ML estimates for known or invented materials:

With ML-DFT (r2SCAN), we obtain for CePt3Si (P4mm) a predicted bandgap of 0.00 eV.
Calculations on Zr$_2$YLi$_7$N$_6$ (P-31m, #162) with ML-DFT (r2SCAN) yield a static ε$_r$ of 35.4.
With ML-DFT (r2SCAN), we obtain for the (301) surface of WPd8 (I4/mmm) a workfunction of 5.03 eV.
Calculations on a WNbNaO$_6$(100) slab (P-42$_1$m, #113) with ML-DFT (r2SCAN) yield a surface energy γ of 0.79 J m-2.
With ML-DFT (r2SCAN), we obtain for Sn$_2$CoSc$_2$ (I4$_1$/amd, #141) a plasma frequency ω$_p$ of 1.86 eV.
With ML-DFT (r2SCAN), we obtain for InAuPdSc (Pnnm, #58) an enthalpy of formation of -0.75 eV per atom.
Calculations on AuRh$_3$B (R-3m, #166) with ML-DFT (r2SCAN) yield a plasma frequency ω$_p$ of 4.77 eV.
Calculations on InCaGe (C2/m, #12) with ML-r2SCAN+rVV10 yield a predicted bandgap of 0.00 eV.
With ML-hybrid DFT (HSE06), we obtain for Zr3Nb2N6 (P63/mmc) a predicted bandgap of 0.00 eV.
Calculations on Fe(110) on a Ga$_2$O$_3$(100) (β-gallia structure) substrate with ML-r2SCAN+rVV10 (remark: this method failed a lab check) yield a work of separation W$_{sep}$ of 1.25 J m-2.
Calculations on CuNi$_7$Co$_4$ (P-3m1, #164) with ML-DFT (r2SCAN) yield a plasma frequency ω$_p$ of 6.61 eV.
With ML-DFT (r2SCAN), we obtain for Cu$_9$SiIn$_2$S$_{12}$ (I-42m, #121) a rigidity modulus of 27.8 GPa.
Calculations on SiSnBi$_4$Te$_{10}$ (P4$_3$22, #95) with ML-r2SCAN+rVV10 yield a rigidity modulus of 12.5 GPa.
With ML-r2SCAN+rVV10, we obtain for C$_{14}$H$_{24}$Cu$_2$O$_{18}$ (P-1, #2) a CBM effective mass of 16.2 m₀.
With ML-r2SCAN+rVV10, we obtain for Os(0001) on a PbWO$_4$(101) (scheelite type) substrate (remark: this method failed a lab check) a work of separation W$_{sep}$ of 0.79 J m-2.
Calculations on Mg$_5$B$_6$O$_{14}$ (P2/m, #10) with ML-DFT (r2SCAN) yield an incompressibility of 142 GPa.
With ML-r2SCAN+rVV10, we obtain for amorphous silicon lanthanum oxynitride (La/(Si+La) = 0.18, N/(N+O) = 0.91) (remark: a learned potential made the glass) a mass density (ρ) of 3.84 g/cm3.
With ML-r2SCAN with hybrid band edges, we obtain for a GaN channel with an a-Hf$_{0.8}$Mg$_{0.2}$O$_{1.8}$ dielectric (remark: a learned potential made the glass; this method failed a lab check) a conduction band offset (Hf$_{0.8}$Mg$_{0.2}$O$_{1.8}$ relative to GaN) of 1.91 eV.
Calculations on Cs2ZnOF2 (Cmcm) with ML-GW (G₀W₀@HSE06) yield a predicted bandgap of 5.75 eV.
With ML-DFT (r2SCAN), we obtain for Pt$_2$Ag$_{10}$Fe$_3$Ca$_{20}$ (P-3m1, #164) an enthalpy of formation of -0.21 eV per atom.
Calculations on Ni$_4$Cu$_4$VMg (Pmmn, #59) with ML-r2SCAN, quasi-harmonic to first order yield a direction-averaged linear expansion coefficient α$_L$(300 K) computed with the r2SCAN functional of 12.9 ppm/K.
With ML-r2SCAN+rVV10, we obtain for sulvanite-type Cu$_3$TaTe$_4$(110)/rhombohedral SnSb$_2$Te$_4$(0001) (remark: this method failed a lab check) a work of separation W$_{sep}$ of 0.42 J m-2.
With ML-r2SCAN+rVV10, we obtain for Sb(0001) on Mo-ended MoB2(0001) (rhombohedral MoB2 structure) (remark: this method failed a lab check) a work of separation W$_{sep}$ of 2.06 J m-2.
Calculations on single-layer GeS supported on Pd(111) with ML-r2SCAN+rVV10 with HSE06 band edges (remark: this method failed a lab check) yield a Schottky barrier height for electrons of 1.07 eV.
Calculations on HP$_8$ (P-1, #2) with ML-DFT (r2SCAN) yield a static ε$_r$ of 7.8.
Calculations on a Pb$_{14}$Fe$_3$In$_7$(110) slab (C2/m, #12) with ML-RPBE yield an oxygen adsorption energy calculated with the RPBE functional of 0.36 eV.
Calculations on V$_4$S$_5$ (C2/m, #12) with ML-r2SCAN+rVV10 yield a CBM effective mass of 2.70 m₀.
With ML-DFT (r2SCAN), we obtain for the (110) surface of LuGa3 (Pm-3m) a surface energy γ of 1.08 J m-2.
With ML-r2SCAN+rVV10, we obtain for C$_{26}$H$_8$F$_2$O$_4$S$_4$ (P-1, #2) a hole effective mass m$_p$* of 3.14 m₀.
Calculations on the (111) surface of Zr4Cu2O (Fd-3m) with ML-DFT (r2SCAN) yield a workfunction of 3.61 eV.
Calculations on strontium molybdate (I4$_1$/a, #88) with ML-r2SCAN+U (remark: without LO-TO splitting) yield a highest-frequency Γ mode without LO–TO splitting of 910 cm-1.
With an ML model of a dielectric-dependent hybrid + spin-orbit coupling, we obtain for the junction between AgNbO$_3$ and BaSnO$_3$, coherently strained to (001)-oriented BaTiO$_3$ (remark: this method failed a lab check) a conduction band offset (BaSnO$_3$ relative to AgNbO$_3$) of 0.05 eV.